Machine-learning estimates, not calculations

| formula | symmetry | system | functional | result |
|---|---|---|---|---|
| α-Al2O3 | R-3c | Lu on Al's site next to a vacancy of Al | ML-predicted HSE | binding energy of the complex for Lu_Al^0 + V_Al^2- -> (Lu_Al–V_Al)^2- (positive means attraction) 0.72 eV |
| polar orthorhombic HfO2 | Pca21 | Zr–Mn defect pair (Zr_Hf–Mn_i) | surrogate HSE | binding energy of the complex for neutral defects (positive means attraction) 0.09 eV |
| 4H-SiC | - | Sc–O defect pair (Sc_C–O_i) | estimated HSE | binding energy of the complex for EF = Ev + Eg/2 (positive means attraction) 1.56 eV |
| Si | - | Bi–Cr defect pair (Bi_Si–Cr_i) | ML-predicted HSE | binding energy of the complex for Bi_Si^0 + Cr_i^1+ -> (Bi_Si–Cr_i)^1+ (positive means attraction) 0.26 eV |